Estimates, from a fitted model

Each compound, then its ML-estimated forbidden gap [electronvolts]
Si3As4: 1.10
Er2MgS4: 3.25
rhombohedral NaInS0.3Se1.7 (R-3m, rhombohedral): 2.52
NdH2NO5: 4.64
Dy2CdTe4: 1.13
CaO0.9F0.1: 7.26
Ba0.66Sr1.34ZnWO6: 3.61
BaSi2MnO6: 4.53
HoNb3O9: 3.68
Fe1.66Al0.34O3: 2.26
Ba3InO4Cl: 3.84
Ce2CoH2N4: 1.75
Lu3OsO7: 1.23
Cr4Sb2Br3: 1.31
LiSbTeO6: 3.73
RbTiCuS3: 0.90